Al2Te2O in Imm2; ML-DFT (r2SCAN); shear modulus 21.9 GPa
tantalum selenide (Ta2Se) in P6_3/mmc; ML-DFT (r2SCAN); shear modulus 70 GPa
Ti2SiB2 in P-6m2; ML-DFT (PBEsol); shear modulus 156 GPa
radium gallium hydride (RaGaH5) in P2_1; ML-DFT (r2SCAN); shear modulus 12.7 GPa